These calculated values have been blurred a little, so none is exact

Compound & Space group & System & Method & Remark & Result \\
\hline
GaN & - & (Zn$_{\mathrm{Ga}}$ + H$_{\mathrm{i}}$) complex & approximate DFT-HSE06 & - & pair binding energy (neutral defects, energy cost of separating the pair) 4.14 eV \\
monoclinic HfO2 & P21/c & C on O's site next to Y on Hf's site & approximate DFT-HSE06 & C_O–Y_Hf(+5) has rearranged away from the named sites; C_O–Y_Hf(+5) may not be converged; the host may rearrange around C_O(+6); C_O(+6) may not be converged & pair binding energy (C$_{\mathrm{O}}$ (q = +6) + Y$_{\mathrm{Hf}}$ (q = -1) → (C$_{\mathrm{O}}$–Y$_{\mathrm{Hf}}$) (q = +5), energy cost of separating the pair) 1.61 eV \\